Estimates for ideal, clean interfaces

## Fm-3m Pb(100)/Pbcn Mo<sub>2</sub>C(111)
ML-estimated r²SCAN+rVV10 results
work of separation: 2.36 J/m²